Th5Hf3N8 (R-3m), Hf and Th on each other's sites, charge: 0 | ML-r2SCAN meta-GGA | E_f (close antisite pair) -0.1 eV
orthorhombic Au1 Pd1 Te1 (Pnma), single Pd ↔ Au site swap, charge: 0 | ML-r2SCAN meta-GGA | E_f (close antisite pair) 0.5 eV
Ba4Ta2O9 (P63/m), N on O's site, in the growth that favours it most | ML-r2SCAN with HSE06 band edges (remark: further charges may be stable) | energy of defect formation with the Fermi level at the gap centre 1.4 eV
monoclinic Cu1 F8 Sb1 Sc1 (P2₁/c) | ML-r2SCAN+U | estimated Eg 2.4 eV
La3Sc2Al3O12 (P21/c) | ML-r2SCAN meta-GGA | shear modulus μ 75 GPa
single-layer SnSe₂ in contact with Ir (111) | ML-r2SCAN+rVV10 | unrelaxed work of adhesion 2.8 J/m²
C28H26N4Se4 (P-1) | ML-HSE06 hybrid DFT | estimated Eg 2.1 eV
monoclinic Nb1 Pt1 Ta3(10-2) (P2₁/m) | ML-r2SCAN meta-GGA | surface energy per unit area 2.6 J/m²
TcN2 (P21/c), (010) surface | ML-r2SCAN meta-GGA | surface energy per unit area 2.2 J/m²
CrSn2F11 (Iba2), at 300 K | ML-r2SCAN+rVV10 | kL (no isotope scattering) 2.0 W/m·K
YMg3AsP2 (P63mc) | ML-r2SCAN meta-GGA | average linear thermal expansion coefficient at room temperature 11 ppm/K
single-layer WSe₂ in contact with In (101) | ML-r2SCAN+rVV10 with HSE06 band edges (remark: this method failed a lab check) | n-SBH 0.5 eV
single-layer SnSe₂ in contact with Ta (111) | ML-r2SCAN+rVV10 with HSE06 band edges (remark: this method failed a lab check) | n-SBH 0.4 eV
orthorhombic Co2 La2 Zr1(001) (Immm) | ML-r2SCAN meta-GGA | energy of hydrogen adsorption with the regularized-restored SCAN (r²SCAN) functional -0.8 eV
orthorhombic Al2 Ga1 S5 Tl1 (Pna2₁) | ML-r2SCAN meta-GGA | bulk modulus K 26 GPa
Pd5Pt2As3 (C2/m) | ML-r2SCAN meta-GGA | bulk modulus K 162 GPa
HfAsTe glass (atomic ratio Hf:As:Te = 46:26:28) | ML-r2SCAN meta-GGA (remark: a learned potential made the glass) | dielectric constant κ (static) 19
orthorhombic Al1 O3 Sb1 (P2₁2₁2₁) | ML-r2SCAN meta-GGA | direction-averaged phonon thermal conductivity of the isotopically pure crystal at room temperature from the Boltzmann transport equation with r2SCAN 2.5 W/m·K
tetragonal Cu2 Ni5(112) (P4/mmm) | an ML model of the study of adsorption in HSE06+D4 (starting from r2SCAN's structures) | OH adsorption energy (HSE06+D4) -0.4 eV
Pm-3m CsCl(110) on P-4m2 InGaSb2(100) [zincblende (110)] | ML-r2SCAN+rVV10 with HSE06 band edges | valence band lineup (CsCl measured from InGaSb₂) -3.8 eV
amorphous Zn47Ge41Te12 oxide | ML-r2SCAN+rVV10 (remark: a learned potential made the glass) | density 5.0 g/cm^3
orthorhombic Bi1 Ca2 Eu1 Na3 Sb2 (Amm2) | ML-r2SCAN+rVV10 | average electron effective mass 0.3 m0
amorphous Sb70Ta26Al4 oxide | ML-r2SCAN meta-GGA (remark: a learned potential made the glass) | energy of formation -2.1 eV atom⁻¹
orthorhombic Ga4 Ni1 Pd1 Sc2 (Amm2) | ML-r2SCAN meta-GGA | formation energy -0.7 eV atom⁻¹